Estimates, from a fitted model

Columns: ML-estimated room-temperature thermal conductivity [W/(m K)]; ML-estimated volume per atom [Å³]; ML-estimated Debye temperature [K]; ML-estimated shear modulus [GPa]; ML-estimated formation enthalpy [eV/atom]
Y<sub>0.1</sub>Zr<sub>0.9</sub>O<sub>1.926</sub> = 2.93 11.64 550 83 -3.8
PtBr<sub>4</sub> (platinum tetrabromide) = 1.39 28.3 126 8.5 -0.36
Cu<sub>0.41</sub>Ba<sub>0.59</sub>F<sub>2</sub> = 1.66 14.68 275 23.8 -3.3
PdSi<sub>2</sub> = 29.5 15.36 353 46.9 -0.33
In1.84Ga0.16Se3 = 1.08 28.0 186 15.1 -0.64
monoclinic Hf<sub>2</sub>GeP (space group P2<sub>1</sub>/m) = 16.8 17.89 326 80 -1.1
YbBiOF<sub>4</sub> = 1.50 13.70 297 37.9 -3.2
YbZn<sub>2</sub>Bi<sub>2</sub> = 1.92 27.3 164 19.4 -0.41
NdAgSe<sub>2</sub> = 0.92 25.1 210 24.3 -1.4
Si<sub>3</sub>Ni<sub>3</sub>Sb<sub>4</sub> = 12.2 18.08 323 51 -0.23
K<sub>3</sub>Sb<sub>2</sub>F<sub>9</sub> = 1.01 17.25 233 12.1 -2.7
Ga<sub>0.87</sub>B<sub>0.13</sub>N = 14.9 10.80 650 122 -0.73
C2Ca1.008Fe0.005Hg0.1476Mg0.8364Mn0.003O6 = 4.67 10.83 518 43.5 -2.3
Ni<sub>0.14</sub>Cu<sub>0.86</sub>Ga<sub>2</sub>S<sub>4</sub> = 3.16 20.0 302 26.9 -0.79
GdSBr = 1.36 27.6 198 18.1 -2.3
Er<sub>7</sub>Br<sub>2</sub>Te<sub>2</sub> = 2.43 27.4 184 27.7 -1.2
Zr<sub>0.03</sub>Hf<sub>2.97</sub>CS<sub>3</sub> = 10.6 17.47 323 63 -1.6
Ca<sub>0.53</sub>Sr<sub>0.47</sub>F<sub>2</sub> = 4.36 14.79 425 37.1 -4.2
Mg3Ga2Ge3O12 = 4.32 10.28 591 77 -2.4
orthorhombic CsCd<sub>0.98</sub>Be<sub>0.02</sub>As (space group Pnma) = 1.02 32.0 161 14.0 -0.50
CuCo0.9Sn1.1S4 = 1.88 18.54 314 33.6 -0.54
Mg<sub>2</sub>Ge<sub>0.13</sub>Si<sub>0.87</sub> = 4.46 21.4 561 47.6 -0.24
Ir<sub>0.85</sub>P<sub>0.15</sub>Se<sub>1.92</sub> = 3.23 19.81 234 41.7 -0.41
HoMoO₄Cl = 3.09 16.85 294 27.2 -2.7